Neural-network predictions for real and hypothetical materials.

[ML-r²SCAN] hexagonal C3Nb2SiZr2 (P6_3/mmc), (10-11) slab: E_surf = 2.2 J/m2
[ML-r²SCAN] cubic Hg3Sb (Pm-3n), (321) slab: E_surf = 0.2 J/m2